Approximate values from a learned model for materials that may not exist

ML-r2SCAN+rVV10 gives triclinic C4H12N6O3 (P-1) a splitting of the top two valence bands of 0.035 eV.
ML-r2SCAN+rVV10 predicts that triclinic C9Na14N3O10S3Sm (P-1) has a splitting of the top two valence bands of 0.006 eV.
ML-r2SCAN+rVV10 predicts that orthorhombic RbHSe4O4F2 (Pbcm) has a splitting of the top two valence bands of 0.002 eV.
ML-r2SCAN gives tetragonal Zr2Ho2O7 (P41212) a splitting of the top two valence bands of 0.000 eV.
ML-r2SCAN+rVV10 gives monoclinic Se6H10N3O11P2Lu (C2/c) a splitting of the top two valence bands of 0.002 eV.
ML-r2SCAN+rVV10 gives La3AgGeSe7 (P63) a splitting of the top two valence bands of 0.006 eV.
ML-r2SCAN gives tetragonal NbCu2AgSe4 (P-42m) a splitting of the top two valence bands of 0.000 eV.
ML-r2SCAN+rVV10 gives SiAs4Se8 (C2) a splitting of the top two valence bands of 0.197 eV.
ML-r2SCAN gives triclinic ReTeAs4Se7 (P1) a splitting of the top two valence bands of 0.120 eV.
ML-r2SCAN+rVV10 gives tetragonal FeInHgTe4 (I-4) a splitting of the top two valence bands of 0.002 eV.
ML-r2SCAN+rVV10 predicts that trigonal MgYKBr6 (P-31c) has a splitting of the top two valence bands of 0.000 eV.
ML-r2SCAN+rVV10 gives tetragonal AlInBeS4 (I-4) a splitting of the top two valence bands of 0.000 eV.
ML-r2SCAN predicts that rhombohedral WCa3O6 (R-3) has a splitting of the top two valence bands of 0.003 eV.
ML-r2SCAN predicts that monoclinic Ca2Rb3SbO6 (C2/m) has a splitting of the top two valence bands of 0.008 eV.
ML-r2SCAN gives trigonal Mo2MgRaO8 (P-3m1) a splitting of the top two valence bands of 0.018 eV.
ML-r2SCAN gives monoclinic NbCa7Si2N9 (P21/m) a splitting of the top two valence bands of 0.009 eV.